# Estimates from a network trained on simulations for possibly hypothetical materials (not calculations)

[ML-r2SCAN+rVV10 with HSE06 band edges] P63/mmc MoTe2(0001) on F-43m CdTe(111)B, fit 2: valence-band offset (MoTe₂ minus CdTe) = -0.28 eV
[ML-r2SCAN+rVV10] 2L-TaPd₂Te₂ (remark: this method failed a lab check): interfacial work of separation = 0.374 J/m2
[ML-DFT-HSE06] HfS₂ [Fd3̄m], P substitutional on S (P(S)) (remark: further charges may be stable): (1+/0) thermodynamic transition level above the valence band edge = 0.58 eV
[ML-r2SCAN+rVV10 with HSE06 band edges] Pb(111)/ZnGa₂O₄(001) (spinel type): n-type SBH = 0.74 eV
[ML-r2SCAN+rVV10] TiTe₂ contact to ML PtSe₂: unrelaxed work of adhesion = 0.28 J/m2
[ML-DFT-HSE06] Sc₄Sr₄O₁₁ [R3̄m]: estimated energy band gap = 3.75 eV
[ML-DFT-r2SCAN] Ca2VNi2 [C2/m]: formation energy = -0.01 eV atom⁻¹
[ML-r2SCAN and HSE06] IrLa₂Rb₂O₇ [R3̄c]: low-frequency dielectric constant = 16.9
[ML-DFT-r2SCAN] Au₂AgIn₄Nb₅ [P3̄]: ρ(300 K) = 53 uOhm cm
[ML-r2SCAN+rVV10] a-Te-Si-Ge-Sb (28 at.% Si, 26 at.% Ge and 15 at.% Sb, balance Te) (remark: a learned potential made the glass): ρ = 4.88 g/cm^3
[an ML model of a dielectric-dependent hybrid with spin–orbit coupling] NaSbO3/LaAlO3 on Sr0.5Pb0.5Zr0.25Ge0.75O3(001) (remark: this method failed a lab check): conduction-band offset (LaAlO₃ minus NaSbO₃) = 2.85 eV
[ML-r2SCAN+U] InO₅P [P2₁2₁2₁]: shear modulus of elasticity = 31.2 GPa